Estimates for ideal, clean interfaces

At the ML-r2SCAN+rVV10 level, VNi$_3$(101) on a CoSi$_2$(111) substrate shows a work of separation of 4.91 J/m².

According to ML-r2SCAN+rVV10, Hf(0001) on a Pt$_3$Te$_4$(0001) substrate has a work of separation of 2.25 J/m².

At the ML-r2SCAN+rVV10 level, trigonal SiO$_2$(10$\bar{1}$1) on a CdSnAs$_2$(110) substrate shows a work of separation of 1.32 J/m².

According to ML-r2SCAN+rVV10, ZrTe$_5$(010) on a LiTl(100) substrate has a work of separation of 1.16 J/m².

At the ML-r2SCAN+rVV10 level, Fm-3m TiN(100) on P63/mmc MoTe2(0001) (remark: this method failed a lab check: work of separation) shows a work of separation of 0.74 J/m².

At the ML-r2SCAN+rVV10 level, NiO(100) on a BiInO$_3$(110) substrate shows a work of separation of 0.78 J/m².

At the ML-r2SCAN+rVV10 level, Ba$_2$Nb$_5$O$_9$(001) on a Ba$_2$In$_2$O$_5$(100) substrate (remark: this method failed a lab check: work of separation) shows a work of separation of 2.07 J/m².

According to ML-r2SCAN+rVV10, Pb(111) on an AlSb(100) substrate (remark: this method failed a lab check: work of separation) has a work of separation of 0.93 J/m².

At the ML-r2SCAN+rVV10 level, Ni$_3$P(110) on an YP(100) substrate shows a work of separation of 1.94 J/m².

At the ML-r2SCAN+rVV10 level, Al(001) on LaAlO3(10−14) (rhombohedral perovskite structure) (remark: this method failed a lab check: a work of adhesion's change between two substrates) shows a work of separation of 1.27 J/m².

According to ML-r2SCAN+rVV10, P4/mmm Sr2Nb5O9(001) on P-4m2 AlInP2(100) [zincblende (110)] (remark: this method failed a lab check: work of separation) has a work of separation of 0.96 J/m².

At the ML-r2SCAN+rVV10 level, NbGa$_3$(101) on a CoAl(110) substrate shows a work of separation of 3.41 J/m².

According to ML-r2SCAN+rVV10, TaIr$_3$(111) on an YB$_2$(10$\bar{1}$1) substrate has a work of separation of 3.95 J/m².

At the ML-r2SCAN+rVV10 level, SiC(100) [F$\bar{4}$3m] on a CaBr$_2$(010) substrate shows a work of separation of 1.53 J/m².

At the ML-r2SCAN+rVV10 level, HfB$_2$(10$\bar{1}$1) on a CoSi(110) substrate shows a work of separation of 3.21 J/m².

At the ML-r2SCAN+rVV10 level, TiH$_2$(101) on a Nb$_5$Se$_4$(110) substrate shows a work of separation of 1.32 J/m².

At the ML-r2SCAN+rVV10 level, Rh(111) on a Zr$_2$InN(0001) substrate shows a work of separation of 5.91 J/m².

At the ML-r2SCAN+rVV10 level, Pa-3 PdSb2(110) on Fm-3m NaI(100) (remark: this method failed a lab check: work of separation) shows a work of separation of 0.37 J/m².

According to ML-r2SCAN+rVV10, Zr$_5$Te$_4$(100) on an AlSb(110) substrate (remark: this method failed a lab check: work of separation) has a work of separation of 0.44 J/m².

According to ML-r2SCAN+rVV10, TaTe$_2$(20$\bar{1}$) on a BaMg$_2$P$_2$(0001) substrate (remark: this method failed a lab check: work of separation) has a work of separation of 0.54 J/m².

According to ML-r2SCAN+rVV10, Hf$_3$Te$_2$(001) on a V$_3$Sb(100) substrate has a work of separation of 1.26 J/m².

According to ML-r2SCAN+rVV10, Fm-3m DyH2(111) on Pm-3m CoGa(110) has a work of separation of 2.17 J/m².

According to ML-r2SCAN+rVV10, MgCN$_2$(11$\bar{2}$0) on a K$_2$HgO$_2$(110) substrate has a work of separation of 0.73 J/m².

According to ML-r2SCAN+rVV10, orthorhombic perovskite BaTiO$_3$(010) on a hexagonal Si$_3$N$_4$(10$\bar{1}$0) substrate has a work of separation of 1.72 J/m².